Values estimated by a neural network

ML-r2SCAN+rVV10 run on NaPb2SbI8 [P-1] finished: electron effective mass = 0.60 electron masses
ML-r2SCAN run on Tl3WO3F3 [R3] finished: electron effective mass = 1.62 electron masses
ML-r2SCAN+rVV10 run on CsKPdSe2 [Imm2] finished: electron effective mass = 0.82 electron masses
ML-r2SCAN run on YBr3 [P6_3/m] finished: electron effective mass = 1.87 electron masses
ML-r2SCAN+rVV10 run on C12H15F3P4O2Sn [P-1] finished: electron effective mass = 4.4 electron masses
ML-r2SCAN run on Y8Si7O25(SO3) [Cm] finished: electron effective mass = 3.3 electron masses
ML-r2SCAN+rVV10 run on Rb3NbTlI6Br3 [P21/c] finished: electron effective mass = 2.14 electron masses
ML-r2SCAN run on Y2CuScS5 [Cmc2_1] finished: electron effective mass = 0.65 electron masses
ML-r2SCAN+rVV10 run on C17H16O2S3 [P-1] finished: electron effective mass = 5.5 electron masses
ML-r2SCAN run on Mg4Mo2P4SeO22 [P-1] finished: electron effective mass = 12.4 electron masses
ML-r2SCAN run on Ba2La2Zn8O13 [Cm] finished: electron effective mass = 0.39 electron masses
ML-r2SCAN+rVV10 run on Cu7NiH16C28N24 [P6_1] finished: electron effective mass = 16.4 electron masses
ML-r2SCAN run on Sc4TiAlBi3O14 [Pnnm] finished: electron effective mass = 1.09 electron masses
ML-r2SCAN+rVV10 run on CsNaGe2S2 [Amm2] finished: electron effective mass = 0.40 electron masses
ML-r2SCAN+U+rVV10 run on CrN6H18I7 [C2/m] finished: electron effective mass = 4.4 electron masses
ML-r2SCAN+rVV10 run on C10H26IKN2O6 [P-1] finished: electron effective mass = 2.12 electron masses